Estimated by a model fitted to DFT

Calculations on La on Hf's site next to Na on Hf's site in monoclinic HfO2 (P21/c) with estimated HSE06 yield a binding energy (positive if they attract) (Fermi level at mid-gap) of -0.39 eV. With estimated HSE06, we obtain for Mg replacing a Hf atom next to a Be_i interstitial in Hf0.5Zr0.5O2 in hafnia's polar orthorhombic form, with Hf and Zr in alternate (001) planes a binding energy of the complex formed via Mg_Hf(0) + Be_i(+2) → Mg_Hf–Be_i(+2) of 0.8 eV. Calculations on a complex of boron substituting for zirconium and interstitial manganese in monoclinic ZrO2 with ML-HSE06 yield a complex binding energy for total charge -1 of 1.41 eV. Calculations on B at a Si site paired with an extra, interstitial N atom in α-quartz SiO2 with estimated HSE06 yield a binding energy (positive if they attract) (Fermi level at the conduction band's bottom) of -1.04 eV.